Machine-learning estimates, not calculations

{"compound": "4H-silicon carbide", "system": "defect pair of vanadium on the Si site and Zn on the C site", "method": "ML-predicted HSE06 hybrid DFT", "remark": "shallow levels aren't counted", "trap level E_t − E_v (0/-) [eV]": 1.23}
{"compound": "monoclinic ZrO2", "system": "nearest-neighbor pair of In in place of one Zr atom and Al replacing a Zr atom", "method": "surrogate HSE06", "remark": "shallow levels aren't counted", "transition level above valence band (+1/0) [eV]": 0.47}
{"compound": "β-Ga2O3", "system": "Mo on the Ga site next to Mo on the Ga site", "method": "ML-estimated HSE06", "fixed-charge binding energy (q = +3) [eV]": -0.65}
{"compound": "diamond cubic Si", "space_group": "Fd-3m", "system": "Ag in place of one Si atom paired with interstitial Fe", "method": "estimated HSE06", "binding energy (positive if they attract) (Ag_Si(0) + Fe_i(+1) → Ag_Si–Fe_i(+1)) [eV]": 0.87}
{"compound": "h-BN", "space_group": "P63/mmc", "system": "Si at a site normally held by N with the Fe-on-B substitution as its nearest neighbour", "method": "ML-predicted HSE06", "energy lowering upon pairing, Fe_B(0) + Si_N(0) → Fe_B–Si_N(0) [eV]": 2.27}
{"compound": "wurtzite GaN", "system": "Mo on Ga's site next to interstitial N", "method": "ML-estimated HSE06", "remark": "shallow levels aren't counted", "energy of the +3/+2 transition above the valence band top [eV]": 0.34}
{"compound": "Hf0.5Zr0.5O2 in hafnia's polar orthorhombic form, with Hf and Zr in alternate (001) planes", "system": "Y at a site normally held by Hf and Hf at a site normally held by O on neighbouring sites", "method": "estimated HSE06", "reaction energy gain for Hf_O(+4) + Y_Hf(-1) → Hf_O–Y_Hf(+3) [eV]": 1.01}
{"compound": "hafnon, HfSiO4", "system": "Ge_i [-2]", "method": "ML-r2SCAN", "rate-limiting migration barrier [eV]": 0.76}
{"compound": "rutile GeO2", "system": "oxygen vacancy beside sulfur at an oxygen site", "method": "ML-predicted HSE06", "binding energy (positive if they attract) (between neutral defects) [eV]": 0.51}
{"compound": "La2O3", "system": "Cl_i, q = +1, hexagonal", "method": "ML-estimated HSE06", "diffusion barrier [eV]": 1.25}
{"compound": "alpha-quartz SiO2", "space_group": "P3221", "system": "Zn substituting for Si next to a Li_i interstitial", "method": "ML-predicted HSE06", "binding energy (positive if they attract) (Zn_Si(0) + Li_i(+1) → Zn_Si–Li_i(+1)) [eV]": 0.66}
{"compound": "α-Al2O3", "system": "single Cr interstitial in the first coordination shell of Br at a site normally held by O", "method": "ML-estimated HSE06", "remark": "shallow levels aren't counted", "E_C − ε(+1/0) [eV]": 1.32}
{"compound": "rhombohedral LaAlO3", "space_group": "R-3c", "system": "F atom occupying an O site paired with an extra, interstitial Cr atom", "method": "estimated HSE06", "binding energy with the Fermi level at the valence band's top [eV]": -0.55}
{"compound": "wurtzite ZnO", "system": "F interstitial beside Sc on the Zn site", "method": "ML-estimated HSE06", "remark": "shallow levels aren't counted", "E(+1/0) − E_VBM [eV]": 0.09}
{"compound": "InGaZnO4", "space_group": "P2/m", "system": "lithium substituting for indium beside lanthanum replacing an indium atom, an ordered alloy", "method": "ML-predicted HSE06", "remark": "shallow levels aren't counted", "+1/0 thermodynamic level below the CBM [eV]": 2.55}
{"compound": "β-Si3N4", "space_group": "P63/m", "system": "substitutional Zr on the Si site paired with P substituting for N at nearest-neighbour distance", "method": "estimated HSE06", "binding energy of the neutral pair [eV]": -0.17}
{"compound": "wurtzite AlN", "system": "P on interstitial sites in the +5 charge state", "method": "estimated HSE06", "energy barrier for diffusion (excluding formation) [eV]": 3.06}
{"compound": "zinc-blende CdTe", "system": "nearest-neighbor pair of an extra, interstitial Cd atom and a S_Te substitution", "method": "ML-HSE06", "defect-pair binding energy for S_Te(0) + Cd_i(+2) → S_Te–Cd_i(+2) [eV]": 0.17}
{"compound": "rutile SnO2", "system": "Re_Sn bound to a nearest-neighbour Sn vacancy carrying total charge -1", "method": "ML-predicted r2SCAN", "migration barrier [eV]": 3.88}
{"compound": "orthorhombic Si2N2O", "system": "Re interstitial [+1]", "method": "ML-estimated r2SCAN", "kinetic barrier to long-range diffusion [eV]": 0.94}
{"compound": "bixbyite In2O3", "space_group": "Ia-3", "system": "Ca on the In sublattice and a single Li interstitial side by side", "method": "ML-predicted HSE06", "remark": "shallow levels aren't counted", "transition level above valence band (+1/0) [eV]": 0.32}
{"compound": "monoclinic HfO2", "system": "interstitial C next to interstitial Fe", "method": "ML-HSE06", "remark": "shallow levels aren't counted", "+1/0 level below the conduction band minimum [eV]": 2.69}
{"compound": "zinc-blende GaAs", "system": "complex of Hf at a site normally held by Ga and the V_As defect at nearest-neighbour separation", "method": "ML-predicted HSE06", "remark": "shallow levels aren't counted", "E(0/-1) − E_VBM [eV]": 1.09}
{"compound": "α-SnO", "space_group": "P4/nmm", "system": "nearest-neighbor pair of a N_i interstitial and an extra, interstitial H atom", "method": "estimated HSE06", "charge-neutral pair binding energy [eV]": 1.81}